These calculated values have been blurred a little, so none is exact

Formula  Case  Theory  Energy released by the reaction N_Se(0) + Nb_W(-1) + h⁺ → N_Se–Nb_W(0) [eV]
2H-WSe2  N occupying one Se site adjacent to substitutional Nb on the W site  approximate HSE06  0.07